These calculated values have been blurred a little, so none is exact

compound	space group	system	functional	remark	result
zinc-blende gallium monoarsenide	F-43m	Zn–vacancy complex (Zn_Ga–Va_Ga)	approximate HSE06	the host may rearrange around Zn_Ga–v_Ga(-1); Zn_Ga–v_Ga can rearrange into a lower defect; v_Ga can rearrange into a lower defect	binding energy (positive if they attract) (Zn_Ga(-1) + v_Ga(0) → Zn_Ga–v_Ga(-1)) 0.11 eV
α-tin(II) oxide	-	F–Ga complex (F_O–Ga_Sn)	approximate HSE06	-	binding energy (positive if they attract) (F_O(+1) + Ga_Sn(-1) → F_O–Ga_Sn(0)) 0.15 eV
sapphire (aluminum(III) oxide)	-	Ca–vacancy complex (Ca_Al–Va_Al)	approximate HSE06	Ca_Al–v_Al(0) can rearrange into a lower defect; Ca_Al–v_Al can rearrange into a lower defect; the host may rearrange around v_Al(+1); v_Al can rearrange into a lower defect	binding energy (positive if they attract) (Ca_Al(-1) + v_Al(+1) → Ca_Al–v_Al(0)) 1.29 eV
wurtzite gallium mononitride	P6_3mc	Fe–F complex (Fe_Ga–F_i)	approximate HSE06	Fe_Ga–F_i can rearrange into a lower defect; F_i can rearrange into a lower defect	binding energy (positive if they attract) (between neutral defects) 0.7 eV